Within ML-r²SCAN+rVV10 with HSE06 band edges, a CdS(110) [F-43m]/Si(110) [Fd-3m] stack, fit 3 is found to have a valence offset (film less substrate) of -1.56 eV.

Within ML-r²SCAN+rVV10 with HSE06 band edges, a MgTe(11-20) [P6_3mc]/InSe(0001) [P6_3/mmc] stack is found to have a valence offset (film less substrate) of -0.22 eV.

a MgI2(0001) [P-3m1]/HfO2(011) [Pbca] stack was studied in ML-r²SCAN+rVV10 with HSE06 band edges, where its valence offset (film less substrate) equals 0.38 eV.

an InGaO3(11-20) [P6_3/mmc]/SrSnO3(010) [Pnma] stack was studied in ML-r²SCAN+rVV10 with HSE06 band edges, where its valence offset (film less substrate) equals -0.08 eV.

Within ML-r²SCAN+rVV10 with HSE06 band edges, a Sr3BiN(110) [Pm-3m]/CuGaSe2(110) [I-42d] stack is found to have a valence offset (film less substrate) of 1.12 eV.

Within ML-r²SCAN+rVV10 with HSE06 band edges, a LuN(100) [Fm-3m]/ZnSiN2(100) [Pna2_1] stack is found to have a valence offset (film less substrate) of 1.67 eV.

a Ge2As2Te5(0001) [P-3m1]/MgV2O6(10-1) [C2/m] stack was studied in ML-r²SCAN+rVV10 with HSE06 band edges, where its valence offset (film less substrate) equals 3.37 eV.

a SnO(001) [P4/nmm]/Ca3SnO(110) [Pm-3m] stack was studied in ML-r²SCAN+rVV10 with HSE06 band edges, where its valence offset (film less substrate) equals -0.84 eV.

Within ML-r²SCAN+rVV10 with HSE06 band edges, Fm-3m Li2Te(111) on F-43m CdSe(110) is found to have a valence offset (film less substrate) of 0.18 eV.

Within ML-r²SCAN+rVV10 with HSE06 band edges, a ZnO2H2(101) [P2_12_12_1]/BeO(10-10) [P6_3mc] stack is found to have a valence offset (film less substrate) of 0.10 eV.

Within ML-r²SCAN+rVV10 with HSE06 band edges, an AlInAs2(112) [P-4m2] [zincblende (110)]/CdZnTe2(100) [P-4m2] [zincblende (110)] stack is found to have a valence offset (film less substrate) of 0.06 eV.

Within ML-r²SCAN+rVV10 with HSE06 band edges, a La2O3(0001) [P-3m1]/ZnS(10-10) [P6_3mc] [4H polytype] stack is found to have a valence offset (film less substrate) of -0.91 eV.

a LaAsTe(001) [Pnma]/MoS2(0001) [P6_3/mmc] stack was studied in ML-r²SCAN+rVV10 with HSE06 band edges, where its valence offset (film less substrate) equals 1.01 eV.

Within ML-r²SCAN+rVV10 with HSE06 band edges, a LiBr(110) [Fm-3m]/K2Se(111) [Fm-3m] stack is found to have a valence offset (film less substrate) of -2.99 eV.

Fm-3m PbS(100) on Fm-3m GeTe(100), fit 3 was studied in ML-r²SCAN+rVV10 with HSE06 band edges, where its valence offset (film less substrate) equals -0.64 eV.

a HfO2(100) [Pca2_1]/As2Te3(100) [C2/m] stack was studied in ML-r²SCAN+rVV10 with HSE06 band edges, where its valence offset (film less substrate) equals -3.16 eV.

Within ML-r²SCAN+rVV10 with HSE06 band edges, a CsICl2(11-20) [R-3m]/CsAgO(101) [I4/m] stack, fit 3 is found to have a valence offset (film less substrate) of -1.57 eV.

a LiCl(100) [Fm-3m]/Cu2CdSnTe4(101) [I-42m] stack was studied in ML-r²SCAN+rVV10 with HSE06 band edges, where its valence offset (film less substrate) equals -3.06 eV.

a BaSe(100) [Fm-3m]/BeO(11-20) [P6_3mc] stack, fit 2 was studied in ML-r²SCAN+rVV10 with HSE06 band edges, where its valence offset (film less substrate) equals 3.27 eV.

a LiCl(100) [Fm-3m]/SrIn2P2(0001) [P6_3/mmc] stack was studied in ML-r²SCAN+rVV10 with HSE06 band edges, where its valence offset (film less substrate) equals -4.14 eV.

Fm-3m GeTe(110) on Fm-3m PbS(100) was studied in ML-r²SCAN+rVV10 with HSE06 band edges, where its valence offset (film less substrate) equals 0.49 eV.

Within ML-r²SCAN+rVV10 with HSE06 band edges, a LiTa3O8(110) [C2/c]/WSe2(0001) [P6_3/mmc] stack is found to have a valence offset (film less substrate) of -4.06 eV.

a BeTe(110) [F-43m]/PbTe(110) [Fm-3m] stack was studied in ML-r²SCAN+rVV10 with HSE06 band edges, where its valence offset (film less substrate) equals -0.08 eV.

a PdS2(001) [Pbca]/CuInO2(11-20) [R-3m] stack was studied in ML-r²SCAN+rVV10 with HSE06 band edges, where its valence offset (film less substrate) equals 0.18 eV.